Learned estimates of DFT results (not first-principles results):

When $\mathrm{La_{Sr}}$ in Sr$_{2}$SnO$_{4}$ (strontium orthostannate) (Cmce) is calculated with ML-r2SCAN with HSE06 band edges (remark: further charges may be stable), the (0/1+) thermodynamic transition level above the valence band edge is 4.63 eV.
We ran ML-HSE on $\mathrm{Cl_{Se}}$ in 2H epsilon-gallium(II) selenide (remark: further charges may be stable) and found that its (0/1+) thermodynamic transition level above the valence band edge is 1.18 eV.
We ran ML-DD-RSH-CAM on Nb on Hf's site in BaHf2O5 (C2/m) (remark: further charges may be stable) and found that its (0/1+) thermodynamic transition level above the valence band edge is 4.43 eV.
We ran ML-HSE on $\mathrm{Va_{Hg}}$ in HgZnAsBr (Pna2$_{1}$) (remark: further charges may be stable) and found that its (0/1+) thermodynamic transition level above the valence band edge is 0.48 eV.